Estimates, from a fitted model

Columns: ML-estimated bandgap [eV]; ML-estimated Debye temperature Θ_D [K]; ML-estimated highest phonon frequency [cm⁻¹]; ML-estimated hardness [GPa]
KNa3C6Cl2O is 3.8, 289, 1770, 2.1
Ga0.1In0.9Sb is 0.24, 210, 199, 2.7
Cs2I5Tl is 2.1, 90.4, 129, 0.42
Ba0.06Sr1.94B4H2O9 is 6.3, 440, 2570, 5.0
Sr0.29Ca0.71FeO2 is 2.1, 413, 655, 5.7
Ce2CrCdGeN5 is 1.8, 408, 729, 12
K4CdSi2O7 is 4.7, 382, 936, 3.5
Gd2.37Sc1.63S6 is 1.9, 311, 359, 3.2
Ga1.7Er0.3O3 is 4.8, 506, 780, 12
CdSe0.4Te0.6 is 1.4, 167, 180, 0.74
AlCd2AgS4 is 2.6, 237, 445, 1.9
Ga1.8Cu0.1S2.9 is 2.6, 310, 408, 3.8
NaTe is 1.1, 170, 191, 0.62
La4LuGaS9 is 2.5, 279, 371, 3.6
GaAl3P4 [P-43m] is 2.5, 499, 446, 7.6
Mg2NBr is 3.7, 454, 497, 4.9
Rb6TaVS8 is 2.4, 166, 496, 1.1
CuGa0.93In0.07Se2 [I-42d] is 1.6, 260, 256, 3.3
SrNd2ZnS5 is 2.5, 291, 360, 3.4
PbTe0.85Se0.15 is 0.24, 168, 42.0, 0.40
Sr2Zn0.99Co0.01O2Cl2 is 3.5, 320, 483, 2.8
BaHo2CuC2O9 is 2.9, 376, 1558, 6.1
Rb2NaEuRe3Cl18 is 1.6, 148, 395, 1.2
MgCr1.8Ti0.2S4 is 1.6, 371, 404, 4.1